## Rb4ZnP2 (R-3m), at 300 K
ML-r²SCAN+rVV10 results
thermal diffusivity of the lattice: 1.0 mm²/s